ML estimates for materials that may not exist (not simulated directly):

1. TiSe2 contact to monolayer PbI2: ML-r2SCAN+rVV10 with HSE06 band edges (remark: this method failed a lab check) ΦBn 1.3 eV
2. Ba4Si2O7F2 [P2_1/c, No. 14], Ba vacancy: ML-HSE (remark: further charges may be stable) acceptor ionization energy (0/-) 0.8 eV
3. In2HfO5 [P21/c], (10-1) surface, from the bulk band edges: ML-HSE ionization potential 7.6 eV
4. F solute in Ni at 550 K: ML-r²SCAN ΔG_seg at grain boundaries -1.5 eV